According to ML-r2SCAN+rVV10, amorphous Hf41Si40Sc19 oxynitride with 43% N (remark: a learned potential made the glass) has a mass per unit volume of 6.1 g/cc.